Rough figures, taken from calculations and perturbed at random.

Property: binding energy of the complex (Fermi level at the conduction band minimum, positive means attraction); system: a pair made of B-site C and B-site C in hexagonal BN; approximate HSE06 hybrid DFT value: about 0.0 eV.
The approximate HSE06 hybrid DFT data give the binding energy of the complex (N_O⁺² + N_O⁺² -> (N_O-N_O)⁺⁴, positive means attraction) for a pair made of O-site N and O-site N in cubic O₃Y₂ (#206) (remark: N_O–N_O(+4) may not be converged; the host may rearrange around N_O–N_O(+4)) as about 3.14 eV.
According to approximate HSE06 hybrid DFT, the binding energy of the complex (Fermi level in the middle of the gap, positive means attraction) for a pair made of O-site F and La-site Zr in hexagonal La₂O₃ (#164) equals about -0.20 eV.
For reference, the approximate HSE06 hybrid DFT binding energy of the complex (Fermi level in the middle of the gap, positive means attraction) for Al on Sn's site next to Ga on Sn's site in rutile SnO2 (P42/mnm) is -0.40 eV.
Turning to a pair made of Si-site B and Si-site Sc in 4H-CSi (#186), the approximate r2SCAN meta-GGA binding energy of the complex (B_Si⁻¹ + Sc_Si⁰ -> (B_Si-Sc_Si)⁻¹, positive means attraction) amounts to 0.5 eV.
With exchange and correlation described by approximate PBE0, the binding energy of the complex (C_O⁰ + C_O⁺² -> (C_O-C_O)⁺², positive means attraction) for a pair made of O-site C and O-site C in alpha-quartz O₂Si (remark: the host may rearrange around C_O–C_O(+2)) is 4.78 eV.
Property: binding energy of the complex (Fermi level at the host's own trapped hole's level, positive means attraction); system: a pair made of O-site Cl and Ga-site Li in monoclinic Ga₂O₃ (remark: the host may rearrange around Cl_O–Li_Ga(+2)); approximate HSE06 hybrid DFT value: 1.29 eV.
Question: For a pair made of N-site P and the N self-interstitial in wurtzite GaN, what is the binding energy of the complex (P_N⁰ + Nᵢ⁺¹ -> (P_N-Nᵢ)⁺¹, positive means attraction) in approximate r2SCAN meta-GGA? Answer: 0.07 eV.
With the approximate r2SCAN meta-GGA functional, the binding energy of the complex (C_Ga⁺¹ + Cd_Ga⁻¹ -> (C_Ga-Cd_Ga)⁰, positive means attraction) for a pair made of Ga-site C and Ga-site Cd in hexagonal GaN works out to about 0.95 eV.
Our approximate PBE0 estimate of the binding energy of the complex (Ca_Zr⁻¹ + Ca_Zr⁰ -> (Ca_Zr-Ca_Zr)⁻¹, positive means attraction) for Ca on Zr's site next to Ca on Zr's site in monoclinic ZrO2 (P21/c) (remark: the host may rearrange around Ca_Zr–Ca_Zr(-1); the host may rearrange around Ca_Zr(0)) is 1.0 eV.
Question: For a pair made of In-site Sn and the H interstitial in CuAu-I ordered In₀.₅Ga₀.₅As (ordered alloy), what is the binding energy of the complex (Sn_In⁺¹ + Hᵢ⁺¹ -> (Sn_In-Hᵢ)⁺², positive means attraction) in approximate HSE06 hybrid DFT? Answer: -0.20 eV.
In this work, the binding energy of the complex (Zn_Ga⁻¹ + Hᵢ⁺¹ -> (Zn_Ga-Hᵢ)⁰, positive means attraction) for a pair made of a Zn-on-Ga antisite and the H interstitial in GaInO₄Zn (#10, ordered alloy) at the approximate PBE0 level is 0.75 eV.
Approximate HSE06 hybrid DFT binding energy of the complex (Nᵢ⁻¹ + Nᵢ⁻¹ -> (Nᵢ-Nᵢ)⁻², positive means attraction) for interstitial N next to interstitial N in 4H-SiC (P63mc) (remark: N_i can rearrange into a lower defect): 0.92 eV.
In approximate r2SCAN meta-GGA, the binding energy of the complex (C_B⁻¹ + N_B⁻¹ -> (C_B-N_B)⁻², positive means attraction) associated with a pair made of B-site C and a N-on-B antisite in h-BN (remark: some electrons of C_B–N_B(-2) may be the host's own; the host may rearrange around N_B(-1)) is about 2.21 eV.
The short answer is that the approximate HSE06 hybrid DFT binding energy of the complex (Cl_O⁺¹ + Hᵢ⁺¹ + 2 e⁻ -> (Cl_O-Hᵢ)⁰, positive means attraction) for a pair made of O-site Cl and the H interstitial in monoclinic Ga₂O₃ is -0.17 eV.
